Approximate values from a learned model.

ML-r2SCAN+rVV10 with HSE06 band edges run on P-43n silver phosphate (100)/P4/nmm lanthanum oxyfluoride (001) finished: valence band offset Ev(film) − Ev(substrate) = 0.13 eV
ML-r2SCAN+rVV10 with HSE06 band edges run on Fm-3m strontium fluoride (111)/P4/nmm BaHfN2(001) finished: valence band offset Ev(film) − Ev(substrate) = -6.70 eV
ML-r2SCAN+rVV10 with HSE06 band edges run on R-3c PrAlO3(10-11) on I-42d CuInSe2(101) (remark: 4f levels left out) finished: valence band offset Ev(film) − Ev(substrate) = -2.83 eV
ML-r2SCAN+rVV10 with HSE06 band edges run on Pmc21 ScAlN2(010) [wurtzite (10-10)]/I-42d silver aluminum telluride (110) finished: valence band offset Ev(film) − Ev(substrate) = -1.29 eV
ML-r2SCAN+rVV10 with HSE06 band edges run on P42/mnm magnesium fluoride (110)/R-3m RbSmO2(10-14) (remark: 4f levels left out) finished: valence band offset Ev(film) − Ev(substrate) = -4.71 eV
ML-r2SCAN+rVV10 with HSE06 band edges run on R-3m CaCN2(01-12) on P21/c Ca3WO6(001), fit 4 finished: valence band offset Ev(film) − Ev(substrate) = 1.47 eV
ML-r2SCAN+rVV10 with HSE06 band edges run on Pnma Ca3AsN(100)/Pnma lanthanum gallate (100) finished: valence band offset Ev(film) − Ev(substrate) = 4.05 eV
ML-r2SCAN+rVV10 with HSE06 band edges run on Fm-3m calcium selenide (100)/P-4m2 HgCdTe2(112) [zincblende (110)] finished: valence band offset Ev(film) − Ev(substrate) = -0.69 eV
ML-r2SCAN+rVV10 with HSE06 band edges run on P63/mmc InGaO3(11-20)/I-42d copper gallium diselenide (110) finished: valence band offset Ev(film) − Ev(substrate) = -2.57 eV
ML-r2SCAN+rVV10 with HSE06 band edges run on P63/mmc lithium niobite (0001)/F-43m gallium arsenide (100) finished: valence band offset Ev(film) − Ev(substrate) = 0.14 eV
ML-r2SCAN+rVV10 with HSE06 band edges run on F-43m gallium phosphide (110)/I4/mmm Ba2ZrS4(001) finished: valence band offset Ev(film) − Ev(substrate) = 0.85 eV
ML-r2SCAN+rVV10 with HSE06 band edges run on Fm-3m potassium fluoride (100)/P63mc zinc sulfide (0001)A [4H polytype] finished: valence band offset Ev(film) − Ev(substrate) = -2.09 eV
ML-r2SCAN+rVV10 with HSE06 band edges run on Fm-3m HfO2(111) on P63/mmc Na3P(0001), fit 2 finished: valence band offset Ev(film) − Ev(substrate) = -4.30 eV
ML-r2SCAN+rVV10 with HSE06 band edges run on I4/mmm Ca2ZnN2(001)/C2/m bismuth disulfide (10-1) finished: valence band offset Ev(film) − Ev(substrate) = 0.86 eV
ML-r2SCAN+rVV10 with HSE06 band edges run on Immm LiC(101)/P2/c zinc tungstate (110), fit 2 finished: valence band offset Ev(film) − Ev(substrate) = 1.19 eV
ML-r2SCAN+rVV10 with HSE06 band edges run on Pm-3m Ca3BiN(110)/Pnma beryllium aluminate (101) finished: valence band offset Ev(film) − Ev(substrate) = 5.04 eV
ML-r2SCAN+rVV10 with HSE06 band edges run on I-42d copper indium diselenide (101)/I4/mmm Ca4Sb2O(001) finished: valence band offset Ev(film) − Ev(substrate) = -0.66 eV
ML-r2SCAN+rVV10 with HSE06 band edges run on Cmcm Gd3NbO7(100) on F-43m TiPtSn(110) (remark: 4f levels left out) finished: valence band offset Ev(film) − Ev(substrate) = -3.57 eV
ML-r2SCAN+rVV10 with HSE06 band edges run on C2/m arsenic telluride (100)/F-43m boron arsenide (110) finished: valence band offset Ev(film) − Ev(substrate) = -0.03 eV
ML-r2SCAN+rVV10 with HSE06 band edges run on Cc Cu2SnS3(010) on P63/mmc LaSeF(10-10) finished: valence band offset Ev(film) − Ev(substrate) = 0.62 eV
ML-r2SCAN+rVV10 with HSE06 band edges run on F-43m indium arsenide (110)/P-3m1 erbium oxyselenide (0001) (remark: 4f levels left out) finished: valence band offset Ev(film) − Ev(substrate) = 0.37 eV
ML-r2SCAN+rVV10 with HSE06 band edges run on Pbam red lead (110)/P-3m1 CaMg2As2(0001) finished: valence band offset Ev(film) − Ev(substrate) = -1.50 eV
ML-r2SCAN+rVV10 with HSE06 band edges run on Imma magnesium heptaboride (010)/R-3 Ba2BiSbO6(11-20) finished: valence band offset Ev(film) − Ev(substrate) = 0.84 eV
ML-r2SCAN+rVV10 with HSE06 band edges run on F-43m GaP(110) on P2/c ScNbO4(11-1) finished: valence band offset Ev(film) − Ev(substrate) = 3.19 eV
ML-r2SCAN+rVV10 with HSE06 band edges run on Fm-3m Cs2SnCl6(100) on Fm-3m NaI(100) finished: valence band offset Ev(film) − Ev(substrate) = -1.34 eV
ML-r2SCAN+rVV10 with HSE06 band edges run on I4/mmm strontium orthotitanate (001)/Fd-3m germanium(111), fit 3 finished: valence band offset Ev(film) − Ev(substrate) = -3.34 eV
ML-r2SCAN+rVV10 with HSE06 band edges run on R3c BiAlO3(11-20) on Ama2 Sr2SnS4(010) finished: valence band offset Ev(film) − Ev(substrate) = -0.95 eV
ML-r2SCAN+rVV10 with HSE06 band edges run on Fd-3m lanthanum zirconate (110)/P-3m1 titanium disulfide (0001) finished: valence band offset Ev(film) − Ev(substrate) = -0.84 eV
ML-r2SCAN+rVV10 with HSE06 band edges run on F-43m aluminum arsenide (100)/P-3m1 titanium disulfide (0001) finished: valence band offset Ev(film) − Ev(substrate) = -0.12 eV
ML-r2SCAN+rVV10 with HSE06 band edges run on P42/mnm zinc antimonate (101)/P63/mmc tungsten diselenide (0001) finished: valence band offset Ev(film) − Ev(substrate) = -2.88 eV
ML-r2SCAN+rVV10 with HSE06 band edges run on Pm-3m CsCl(100) on P-4m2 InGaSb2(100) [zincblende (110)], fit 2 finished: valence band offset Ev(film) − Ev(substrate) = -3.65 eV
ML-r2SCAN+rVV10 with HSE06 band edges run on Pna21 bismuth indate (110)/Pmc21 AlInN2(010) [wurtzite (10-10)] finished: valence band offset Ev(film) − Ev(substrate) = -0.37 eV